Values estimated by a neural network for possibly hypothetical materials.

ZnH10C4SeO8 in Pbcm by ML-HSE → estimated band gap with SOC 5.8 eV
FrRb2Au3Sb2 in R-3m by ML-r²SCAN+rVV10 → m_e* along c 0.5 mₑ
V4Ir6O19 in I23 by ML-r²SCAN → magnetic energy difference ΔE = E_other − E_FM (lowest-energy other order) 0 meV per magnetic atom
TiNb2Au2 in P-31m by ML-r²SCAN → average sound velocity 2.3 km s⁻¹
SrP5 in P21 by ML-r²SCAN shifted to the HSE06 gap → long-wavelength Δn 0.3
Hg18H24N2O10Se2 in Pnma by ML-r²SCAN+rVV10 shifted to the HSE06 gap → threshold energy for direct absorption of 10 per micrometer 2.7 eV
CsAgSrCl4 in P21/m by ML-r²SCAN+rVV10 → m*_DOS,h 5 mₑ
Cs4KBr5 in I4 by ML-r²SCAN+rVV10 → cohesive energy (E_coh) 3.1 eV per atom
Cu2ZnNiO5 in C2/m by ML-r²SCAN+U → imaginary part of the dielectric constant due to interband transitions at 0.75 eV 7
LaCuZn11 in C2/m by ML-r²SCAN → density of states at the Fermi level 0.25 per eV per atom
La12Ir3Al in P4/mmm by ML-r²SCAN → product of resistivity and mean free path 20 ×10⁻¹⁶ Ω m²
Ca2BiTlS5 in P21/m by ML-r²SCAN+rVV10 → phonon free energy F_ph(1000 K) -411 meV per atom
Zr2Pt2Au in P4/mbm by ML-r²SCAN → Debye temperature θ_D 253 K
Cr4SnS8 in F-43m, at 300 K by ML-r²SCAN → median group velocity of heat-carrying phonons 2.8 km s⁻¹
Ba2NiSn2Pt3C2 in P-4m2 by ML-r²SCAN → imaginary part of the dielectric constant due to interband transitions at 0.5 eV 36
hafnium oxysulfide in P213 by ML-r²SCAN → estimated change in band gap per unit volumetric strain 0.9 eV
La4YIn2CuAg14 in R3m by ML-r²SCAN → Debye temperature θ_D 195 K
Cu2MnSbO4 in P-3m1 by ML-r²SCAN+U → Debye temperature θ_D 310 K
LuNiGa2 in P-4 by ML-r²SCAN → DOS at the Fermi level 0.38 per eV per atom
Ba5NbC4F2 in Amm2 by ML-r²SCAN (remark: probably metallic, and in good metals electrons carry most of the heat) → minimum lattice thermal conductivity 0.50 W/mK
HgInGaTe4 in I-4 by ML-r²SCAN+rVV10 → energy separation ΔE to the next valence band 0.00 eV
La6GaH18Ru3Rh3 in P42/mmc by ML-r²SCAN → density 6.9 g cm⁻³
Y2Bi4O9 in C2 by ML-HSE → electronic contribution to the polarizability 34 Å³ per formula unit
TlBPO4F in Cc by ML-r²SCAN → maximum thickness-mode electromechanical coupling coefficient k_t² 2.0 %